crystal  symmetry  theory  result
ordered Ta0.5Nb0.5ON  #4  ML-r²SCAN  predicted band gap 2.17 eV
Pt6Zn5Al  #107  ML-PBEsol  phonon-limited resistivity at 300 K 4.36 μΩ cm